Estimates, from a fitted model

ML-estimated work function [eV]
BaP<sub>6</sub>, 4.04
Br<sub>6</sub>I<sub>4</sub>MnOsRb<sub>4</sub>, 4.65
NaO<sub>3</sub>S, 4.87
ZrS<sub>1.59</sub>O<sub>0.41</sub>, 4.87
H<sub>7</sub>N<sub>12</sub>, 4.96
Zn<sub>0.25</sub>Cd<sub>0.75</sub>, 4.07
Co3Te6Sb12S11, 5.09
CeP4.34B1.86, 4.10